Estimates, from a fitted model

For each compound: ML-estimated thermal conductivity k [W/(cm K)]; ML-estimated formation enthalpy [eV/atom]
NaSi2BiO6: 0.0184 -2.49
Ag3NbS3.7Se0.3: 0.0071 -0.52
Ta5As3: 0.0501 -0.50
GaO3Sc: 0.115 -3.11
hexagonal KTaSe2 (P6_3/mmc): 0.0341 -1.12
Ga7P11O38: 0.050 -2.47
GaSbO3: 0.053 -1.83
Rh3Te8: 0.095 -0.39
ZrBi2Se2Cl18: 0.0054 -0.96
Cs3AgTe2: 0.0060 -1.00
SmGaO3: 0.061 -3.09
Li5ZnHO4: 0.0465 -1.94
B0.92Ga0.08N: 0.439 -1.23
YBeAg3GeSe6: 0.00360 -0.71
ScSbAu: 0.0299 -0.76
RhOBr: 0.095 -0.74
Yb3La5O12: 0.0301 -3.79
K2PtRhBr7: 0.0060 -1.04
Sn(Mn3Se4)2: 0.0164 -0.73
Si3Pd0.033Br3.71O0.187: 0.0122 -0.68
Sm0.87Y0.13S: 0.162 -2.28
HfCd2CoSbP4: 0.0304 -0.47
O7Pb4Y2: 0.0219 -2.13
Tl3PS3: 0.00451 -0.39